Estimates for ideal, clean interfaces

Formula  Theory  Work of separation W$_{sep}$ [J m-2]
NaF (100)/AlTaO$_{4}$ (010) junction  ML-r2SCAN+rVV10  1.09